Neural-network predictions for materials that may not exist.

According to ML-r²SCAN, Zn3Cr2O8(OH)2 (space group #2) (remark: without LO-TO splitting) has a highest phonon wavenumber at q = 0 (without LO–TO splitting) of 3695 cm⁻¹.
At the ML-r2SCAN0 level, Ba3ZnGe2O8 (space group #164) (remark: without LO-TO splitting) shows a highest phonon wavenumber at q = 0 (without LO–TO splitting) of 855 cm⁻¹.
According to ML-r2SCAN+rVV10, KBa2BiI2 (space group #164) (remark: without LO-TO splitting) has a highest phonon wavenumber at q = 0 (without LO–TO splitting) of 124 cm⁻¹.
According to ML-r2SCAN+rVV10, Ge2TeS6 (space group #146) (remark: without LO-TO splitting) has a highest phonon wavenumber at q = 0 (without LO–TO splitting) of 404 cm⁻¹.
At the ML-r2SCAN+rVV10 level, C10H16BrN2S4Sb (space group #2) (remark: without LO-TO splitting) shows a highest phonon wavenumber at q = 0 (without LO–TO splitting) of 3239 cm⁻¹.
According to ML-r²SCAN, KAlSiO4 (space group P-1) (remark: without LO-TO splitting) has a highest phonon wavenumber at q = 0 (without LO–TO splitting) of 1102 cm⁻¹.
According to ML-r2SCAN+U, Gd3CoO6 (space group P-1) (remark: without LO-TO splitting) has a highest phonon wavenumber at q = 0 (without LO–TO splitting) of 648 cm⁻¹.
At the ML-r2SCAN+rVV10 level, KBiAsAuSe6 (space group Cm) (remark: without LO-TO splitting) shows a highest phonon wavenumber at q = 0 (without LO–TO splitting) of 287 cm⁻¹.